ML-r²SCAN predicts that the (012) facet of Sc₄N₅ in P1̄, #2 has an Ead of F using r²SCAN of -1.40 eV.

ML-r²SCAN predicts that the (001) facet of Cu₃CaRb₂F₁₂ in C2/m, #12 has a ΔE_ads(CO) at the r²SCAN level of -0.38 eV.

an ML model of the study of adsorption in HSE06+D4 (starting from r2SCAN's structures) gives the (0001) facet of Al₄Hg in R3̄m, #166 an adsorption energy E_ads of CO calculated using HSE06 with the D4 dispersion correction of -0.10 eV.

ML-RPBE gives the (110) facet of MgAu₂Sc in Fm3̄m, #225 an adsorption energy of atomic hydrogen at the GGA-RPBE level of -0.16 eV.

an ML model of the study of adsorption in HSE06+D4 (starting from r2SCAN's structures) gives the (10-11) surface of InIr12Sb10S13 in P3 a ΔE_H* (HSE06+D4) of -0.93 eV.

ML-RPBE gives the (101) facet of TiTaSc₁₀Zr₅Gd₅ in P2₁/m, #11 an adsorption energy of atomic nitrogen at the GGA-RPBE level of -2.97 eV.

an ML model of the study of adsorption in HSE06+D4 (starting from r2SCAN+rVV10's structures) predicts that the (110) surface of Tl3B3S10 in P-1 has a ΔE_S* (HSE06+D4) of 0.52 eV.

an ML model of the study of adsorption in HSE06+D4 (starting from r2SCAN's structures) predicts that the (001) facet of TiCa₂O₄ in I4/mmm, #139 has an adsorption energy E_ads of CO calculated using HSE06 with the D4 dispersion correction of -0.60 eV.

ML-RPBE predicts that the (001) surface of Ge2NiSi in Amm2 has a CO adsorption energy (RPBE) of -0.33 eV.

ML-RPBE predicts that the (110) facet of RuCu₂Ni in P4/mmm, #123 has a CO adsorption energy (RPBE) of -1.60 eV.

ML-RPBE predicts that the (105) surface of MgHfIrPt in I-4m2 has an adsorption energy of atomic sulfur at the GGA-RPBE level of -1.99 eV.

an ML model of the study of adsorption in HSE06 (starting from r2SCAN's structures) gives the (01-13) surface of Na2LiSi6 in P-3m1 an O adsorption energy (HSE06) of -1.53 eV.

ML-RPBE predicts that the (110) facet of Mn₃O₄ in P4₂/mbc, #135 has an adsorption energy of atomic hydrogen at the GGA-RPBE level of -0.44 eV.

ML-BEEF-vdW, on RPBE's structures predicts that the (100) facet of Ti₅Nd₃P₅ in C2/m, #12 has a H adsorption energy (BEEF-vdW) of -0.98 eV.

ML-r²SCAN predicts that the (100) facet of Y₅Ni₂ in C2/c, #15 has an Ead of F using r²SCAN of -3.47 eV.

an ML model of the study of adsorption in HSE06 (starting from r2SCAN+rVV10's structures) predicts that the (101̄0) facet of SnZnS₂ in P6₃mc, #186 has an O adsorption energy (HSE06) of 1.55 eV.